Learned estimates of DFT results for materials that may not exist (not first-principles results):

formula; symmetry; case; theory; remark; result
ZnS0.375Te0.625/InP on ZnSe(001); -; -; ML-HSE06 + spin-orbit coupling; this method failed a lab check; Ec(second layer) - Ec(first layer) -0.62 eV
rhombohedral Ba2NaO2F; R-3m, #166; -; ML-DFT-r2SCAN; -; ε∞ 3.25
pyrochlore Mn2In2O7; -; vacant In site (Va_{In}); ML-DFT-HSE06; further charges may be stable; (+/0) CTL above the VBM 0.90 eV
MgIn on a ZnO (0001) substrate; -; -; ML-DFT-r2SCAN; -; interfacial energy σ -3.75 J m⁻²